Bi₂AlO₂S₂Cl in I4mm was studied in ML-HSE06, where its predicted band gap equals 1.64 eV. Within ML-HSE06, ZrGe₅Si₄ in P1 is found to have a predicted band gap of 0.29 eV.